ordered Cs₀.₅Rb₀.₂₅K₀.₂₅I (space group P2/m); ML-HSE06; electronic permittivity: 2.73
Mg₆SrZr(BO₃)₆ (space group Cc); ML-HSE06; electronic permittivity: 2.81
ordered LaLi₀.₅Rb₀.₅OTe (space group P-4m2); ML-r2SCAN; electronic permittivity: 5.12
CrSb₂F₁₂ (space group P-1); ML-HSE06; electronic permittivity: 2.12